Estimated by a model fitted to DFT

We ran estimated HSE06 on a complex of Y replacing a Hf atom and a Li_i interstitial in monoclinic HfO2 and found that its binding energy (positive if they attract) (Fermi level at mid-gap) is 0.32 eV.